Estimates, from a fitted model

The ML-estimated elastic stiffness c_44 of Ti0.91Ni1.09 at room temperature is 53 GPa.

The ML-estimated elastic stiffness c_44 of La1.9Sr0.1MgO4 at room temperature is 92 GPa.